Rough figures, taken from calculations and perturbed at random

With approximate HSE, we obtain for the H_i–Ti_Al pair in wurtzite aluminum nitride (space group #186) a binding energy of the complex for Fermi energy at the valence band edge (isolated defects minus complex) of -0.66 eV. With approximate HSE, we obtain for the H_i–Vac_O pair in tetragonal rutile tin dioxide a binding energy of the complex for (Vac_O–H_i)[3+] formed from Vac_O[2+] + H_i[+] (isolated defects minus complex) of -0.2 eV. With approximate HSE, we obtain for the Vac_O–F_O pair in B1 magnesium oxide a binding energy of the complex for Fermi energy at the valence band edge (isolated defects minus complex) of -0.86 eV. Calculations on S on C's site next to Ti on Si's site in 4H-SiC (space group P63mc) with approximate HSE yield a binding energy of the complex for (S_C–Ti_Si)[0] formed from S_C[0] + Ti_Si[0] (isolated defects minus complex) of 1.38 eV.